## Li2AlGaSe4 (P-4)
ML-hybrid DFT (HSE06) results
predicted band gap: 3.53 eV

## Y6Tc2HN12O (C2/m)
ML-hybrid DFT (HSE06) results
predicted band gap: 0.24 eV

## Sr3La2TiO8 (P2_1)
ML-hybrid DFT (HSE06) results
predicted band gap: 4.75 eV

## dysprosium oxyfluoride (DyOF) (Pnma)
ML-HSE06+D3 results
remark: 4f levels left out
predicted band gap: 7.05 eV

## Mg6TiO8 (Cmcm)
ML-hybrid DFT (HSE06) results
predicted band gap: 5.24 eV

## Ag2Ni(GeN)4·3H2O (P-1)
ML-hybrid DFT (HSE06) results
predicted band gap: 2.39 eV

## Ti2Zn3TeSe2S4 (P2_12_12_1)
ML-hybrid DFT (HSE06) results
predicted band gap: 1.20 eV

## C16H22CdSe4O8 (P-1)
ML-hybrid DFT (HSE06) results
predicted band gap: 3.38 eV

## Cd3MgO4 (Pmn2_1)
ML-G0W0 from HSE06 with spin-orbit coupling results
predicted band gap: 2.47 eV

## PuRhO5 (R3)
ML-hybrid DFT (HSE06) results
predicted band gap: 1.12 eV

## CaAg2SeF8 (P2/m)
ML-hybrid DFT (HSE06) results
predicted band gap: 3.74 eV

## beryllium sulfide (BeS) (P6_3mc)
ML-G0W0 with spin-orbit coupling results
predicted band gap: 5.26 eV